## RaNiO2 [Cmcm], O migration by the interstitial mechanism, charge: -2, path: the easiest
ML-HSE06 on a learned potential's paths results
diffusion barrier: 1.39 eV

## ordered In$_{0.5}$Ga$_{0.5}$AlS$_3$ [C2/c, monoclinic], Al diffusing interstitially, ion charge: 1, path: the easiest
ML-r2SCAN on a learned potential's paths results
diffusion barrier: 1.07 eV

## SmInO$_3$ [P6$_3$/mmc, hexagonal], In vacancy (v$_{\mathrm{In}}$) diffusion, ion charge: 3, path: the easiest
ML-r2SCAN on a learned potential's paths results
diffusion barrier: 2.28 eV

## magnesium telluride [P4$_2$/mnm, tetragonal], Mg vacancy (v$_{\mathrm{Mg}}$) diffusion, ion charge: 2, path: the easiest
ML-HSE06 on a learned potential's paths results
diffusion barrier: 0.55 eV